Neural-network predictions for materials that may not exist.

FeSi2Sb (P21/m) by ML-r²SCAN+rVV10 → maximum local magnetic moment 1.5 μB
Cu8Ca3O11 (Ama2) by ML-r²SCAN shifted to the HSE06 gap → long-wavelength Δn 0.6
Mn2Co2ZnO8 (Imm2) by ML-r²SCAN+U → predicted slope of E_g versus the natural logarithm of volume -2.0 eV
TiCoCuS4 (Imma) by ML-DFT-r2SCAN → ratio of bulk to shear moduli (K/G) 2.2
NbLi3Te4 (P-43m) by ML-r²SCAN+rVV10 → predicted band gap including spin-orbit coupling 1.6 eV
Cu2Fe6Zn7ScCa8 (Cm) by ML-DFT-r2SCAN → imaginary dielectric function ε_2 (interband only) at 5 eV 4.0
Al2Rh3Mn (P-3m1) by ML-DFT-r2SCAN → mean ε2 over 800–2500 nm (interband only, no Drude term) 24
PbGaSrK2F8 (C2/c) by ML-r²SCAN shifted to the HSE06 gap with spin–orbit coupling → direct-transition absorption onset at α = 10 × 10⁴ cm⁻¹ 4.7 eV
ordered SrFe2As0.5P1.5 (Amm2) by ML-DFT-r2SCAN → d ln M/d ln V 0.8
CuSr2 (Pnma) by ML-DFT-r2SCAN → plasmonic FOM (−Re ε/Im ε) at 633 nm 1.2
CaAlCu (Pnma) by ML-DFT-r2SCAN → C11 101 GPa
MgZnSn3Sb4P2 (P3m1) by ML-r²SCAN+rVV10 → transverse contraction ratio 0.29